Machine-learning estimates, not calculations

When Ag on Hf's site next to a vacancy of Hf in HfO2 (space group Pca21) is calculated with ML-predicted HSE, the pair binding energy (Ag_Hf′′ + V_Hf′ ⇌ (Ag_Hf-V_Hf)′′′, positive = bound) is 0.9 eV.